Q: What does ML-HSE06 give for tetragonal Mn5Te4S (I-4)?
A: The predicted band gap Eg is 2.42 eV.

Q: What does ML-RPBE give for the (111) surface of UCuAl2 (P4/mmm)?
A: The E_ads(H) from RPBE is -0.41 eV.

Task: estimate the ML-r²SCAN+rVV10 result for glassy ZrLaOxNy (Zr:La = 92:8, O:N = 80:20) (remark: a learned potential made the glass).
Answer: Young's modulus E 138 GPa

Task: estimate the ML-RPBE result for the (10-17) face of rhombohedral UTaC2 (R-3m).
Answer: E_ads(C) from RPBE 1.73 eV

Q: What does ML-r²SCAN with HSE06 band edges give for Nd_Pr in orthorhombic PrBO3 (Pnma) (in the growth limit that most favours this defect) (remark: further charges may be stable)?
A: The formation energy (EF = Eg/2) is 0.07 eV.

Task: estimate the ML-r²SCAN result for trigonal Ba3TeSe2 (P-3m1).
Answer: predicted band gap Eg 2.04 eV

Q: What does ML-r²SCAN+rVV10 with HSE06 band edges give for orthorhombic KCuO2(110)/orthorhombic Sr2Sn(001)?
A: The ΔEv (KCuO2 relative to Sr2Sn) is -2.87 eV.

Q: What does ML-HSE06 + SOC give for the junction between AlxGa1−xSb (x = 0.8125) and Al0.125Ga0.875As0.1875Sb0.8125 grown on InP(001) (remark: this method failed a lab check)?
A: The ΔEv (Al0.8125Ga0.1875Sb relative to Al0.125Ga0.875As0.1875Sb0.8125) is -0.15 eV.

Task: estimate the ML-r²SCAN+rVV10 with HSE06 band edges result for cubic ZnS(110)/tetragonal AlInAs2(100) [zincblende (110)].
Answer: ΔEv (ZnS relative to AlInAs2) -1.47 eV

Task: estimate the ML-r²SCAN result for AuW on amorphous Al2O3 (remark: a learned potential made the glass).
Answer: unrelaxed work of separation 0.81 J m-2

Task: estimate the ML-r²SCAN result for a La2Ni3 contact to Ge(100).
Answer: interfacial energy -1.53 J m-2

Q: What does ML-r²SCAN give for rhombohedral Li3Sc2In3 (R3m)?
A: The formation enthalpy is -0.38 eV/atom.